# Neural-network predictions for possibly hypothetical materials (not first-principles results)

At the ML-r2SCAN+rVV10 level, the M-LiTa₃O₈(110)/tetragonal Nb₃Si(110) interface (remark: this method failed a lab check) shows an interfacial work of separation of 2.41 J/m^2. At the ML-RPBE level, YTa₃Se₆ (101̄2) (#182) shows a CO adsorption energy using the revised PBE functional of Hammer, Hansen and Nørskov of -1.41 eV. At the ML-r2SCAN level, GaHf₃Zr₃TaO₁₆ (#1) shows an effective mass of electrons of 4.9 m_0. According to ML-HSE06+SOC, In0.5Ga0.5As/In0.5625Al0.3125Ga0.125As on GaSb(110) (remark: this method failed a lab check) has a conduction-band offset (second layer minus the first layer) of 0.31 eV. At the ML-r2SCAN+rVV10 and HSE06 level, Sr₂B₂S₅ (#1) shows a high-frequency dielectric constant of 4.04. At the ML-r2SCAN level, YMn₄Al₂Fe₆Co₃ (#1) shows an ωp of 2.41 eV. According to ML-r2SCAN, a NiRh/ZrO₂ gate stack (remark: a learned potential made the glass; this method failed a lab check) has an effective work function of 4.60 eV. According to ML-PBEsol, Sc2RuSnC (P4/mmm) has a predicted E_gap of 0.00 eV.